# Predictions of a model fitted to DFT for materials that may not exist (not simulated directly)

With ML-DFT-r2SCAN, we obtain for the (101) surface of Ca3Pt3Cr (Pnma) a work function of 2.77 eV. Calculations on CdH13C7Br3N2 (P-1) with ML-DFT-r2SCAN yield a hole mass of 2.97 m_e. Calculations on monolayer PdSe2 on Co(10-10) with ML-r²SCAN+rVV10 with HSE06 band edges (remark: this method failed a lab check) yield an electron barrier of 1.11 eV. Calculations on PtGe on O-terminated diamond(001) with ML-DFT-r2SCAN yield an interface energy of -0.89 J/m². With ML-r²SCAN with HSE06 band edges, we obtain for BP(001) with a Fe overlayer (remark: this method failed a lab check) an electron barrier of 1.07 eV. With ML-DFT-r2SCAN, we obtain for Ta3Sn on GaSb(001) an interface energy of 0.90 J/m². Calculations on AlFe7Pt2Rh7 (R3m) with ML-DFT-r2SCAN yield a bulk modulus of 213 GPa. Calculations on Mg3N6Sn2Ti (Pmc21) with ML-HSE06, on the structure from r²SCAN yield an electronic permittivity in HSE06 of 5.19. With ML-r²SCAN with HSE06 band edges, we obtain for H in an interstitial position (H_i) in BiRhTe (P213) (remark: further charges may be stable) a transition level above valence band (+1/0) of 0.48 eV. With ML-r²SCAN+rVV10, we obtain for bilayer Ti2SbTe2 (remark: this method failed a lab check) a work of separation of 0.382 J/m². Calculations on a-B (ρ = 3.044 g/cm³) with ML-r²SCAN+rVV10 (remark: a learned potential made the glass) yield a formation energy of 0.29 eV/atom. With ML-DFT-r2SCAN, we obtain for the Ni3P3V (001) surface (P21/m) an adsorption energy of H by r2SCAN of -0.29 eV.